Estimated by a model fitted to DFT

Within ML-estimated r²SCAN+rVV10, TaB<sub>2</sub>(10-11) (P6/mmm) deposited on Mg<sub>3</sub>Sb<sub>2</sub>(0001) (P-3m1) (remark: this method failed a lab check: work of separation) is found to have a work of separation of 1.4 J/m². Mo<sub>3</sub>Si(100) (Pm-3n) deposited on RuSi(110) (P2<sub>1</sub>3) was studied in ML-estimated r²SCAN+rVV10 (remark: this method failed a lab check: work of separation), where its work of separation equals 4.5 J/m². CoB(001) (Pnma) deposited on K(110) (Im-3m) was studied in ML-estimated r²SCAN+rVV10, where its work of separation equals 1.4 J/m². Within ML-estimated r²SCAN+rVV10, ZnS(100) (F-43m) deposited on BaWO<sub>4</sub>(001) (I4<sub>1</sub>/a) is found to have a work of separation of 0.8 J/m². Hf<sub>5</sub>Ge<sub>3</sub>(10-11) (P6<sub>3</sub>/mcm) deposited on TlBr(110) (Pm-3m) was studied in ML-estimated r²SCAN+rVV10 (remark: this method failed a lab check: work of separation), where its work of separation equals 1.2 J/m². SiGe(110) (F-43m) deposited on GaP(110) (F-43m) was studied in ML-estimated r²SCAN+rVV10, where its work of separation equals 2.6 J/m². P42/mnm RuO2(101) on Fm-3m YPo(100) was studied in ML-estimated r²SCAN+rVV10, where its work of separation equals 2.8 J/m². Within ML-estimated r²SCAN+rVV10, SrAgP(0001) (P6<sub>3</sub>/mmc) deposited on Cu<sub>2</sub>CdSiSe<sub>4</sub>(010) (Pmn2<sub>1</sub>) is found to have a work of separation of 0.7 J/m².